Machine-learning estimates, not calculations

Within ML-estimated HSE, Cl on O's site next to F on O's site in wurtzite BeO [P63mc] (remark: shallow levels aren't counted) is found to have a (2+/0) defect level above the top of the valence band of 6.76 eV.
Within ML-predicted HSE, Ga on Si's site next to interstitial N in 4H-SiC [P63mc] (remark: shallow levels aren't counted) is found to have a (2+/+) defect level above the top of the valence band of 0.11 eV.
Within surrogate HSE, a copper interstitial paired with a chromium interstitial in silicon (remark: shallow levels aren't counted) is found to have a (2+/+) defect level below the bottom of the conduction band of 0.79 eV.
A fluorine interstitial paired with beryllium substituting for boron in boron nitride [#216] was studied in ML-estimated HSE, where its pair binding energy ((Be_B–Fᵢ)[2-] from Be_B[-] + Fᵢ[-], positive means attraction) equals -0.48 eV.
Within estimated HSE, an oxygen divacancy in baddeleyite (zirconia) (remark: shallow levels aren't counted) is found to have a (4+/3+) defect level above the top of the valence band of 3.44 eV.
I migration by the interstitial mechanism in WSe2 [P63/mmc] (bulk 2H, charge -1) was studied in estimated HSE, where its migration barrier equals 1.35 eV.
Yttrium substituting for calcium paired with magnesium substituting for calcium in fluorite calcium fluoride was studied in ML-estimated HSE, where its pair binding energy ((Mg_Ca–Y_Ca)[0] from Mg_Ca[0] + Y_Ca[0], positive means attraction) equals 0.39 eV.
Within surrogate HSE, a hafnium vacancy paired with aluminum substituting for zirconium in HZO [#7] (compositionally ordered alloy) is found to have a pair binding energy ((Al_Zr–V_Hf)[-] from Al_Zr[-] + V_Hf[0], positive means attraction) of 0.83 eV.
Zinc substituting for lanthanum paired with titanium substituting for lanthanum in hexagonal lanthanum oxide was studied in ML-HSE, where its pair binding energy ((Ti_La–Zn_La)[2+] from Ti_La[+] + Zn_La[+], positive means attraction) equals 0.45 eV.
Within ML-predicted HSE, a silicon vacancy paired with platinum substituting for germanium in zinc-blende SiGe (compositionally ordered alloy) (remark: shallow levels aren't counted) is found to have a (0/-) defect level below the bottom of the conduction band of 0.74 eV.
As on Hf's site next to interstitial N in HfO2 [Pca21] was studied in ML-HSE, where its pair binding energy ((As_Hf–Nᵢ)[4-] from As_Hf[3-] + Nᵢ[-], positive means attraction) equals 0.23 eV.
Li migration by the vacancy mechanism in BAs [F-43m] (zinc-blende, on B's site, paired with a vacancy of B, charge +1) was studied in estimated r²SCAN, where its migration barrier equals 2.96 eV.
A sulfur vacancy paired with phosphorus substituting for zinc in zinc-blende ZnS [#216] was studied in surrogate HSE (remark: shallow levels aren't counted), where its (+/0) defect level above the top of the valence band equals 2.08 eV.
Within estimated HSE, O migration by the vacancy mechanism in GaAs [F-43m] (zinc-blende, on As's site, paired with a vacancy of As, charge 0) is found to have a migration barrier of 2.65 eV.
Within surrogate r²SCAN, migration of the N_O–V_O pair in α-quartz silica (q=0) is found to have a migration barrier of 4.39 eV.
Scandium substituting for aluminum paired with germanium substituting for aluminum in corundum (alumina) was studied in surrogate HSE, where its pair binding energy (Fermi energy at the conduction band edge, positive means attraction) equals 0.65 eV.